Surrogate-model predictions

1. wurtzite GaN (space group P63mc), Fe interstitial as a nearest neighbour of the Ge-on-Ga substitution: ML-estimated HSE06 fixed-charge binding energy (q = +1) 0.02 eV
2. polar orthorhombic HfO2, complex of copper substituting for hafnium and lutetium substituting for hafnium: ML-predicted HSE06 pair binding energy (Cu_Hf(0) + Lu_Hf(-1) → Cu_Hf–Lu_Hf(-1)) 0.62 eV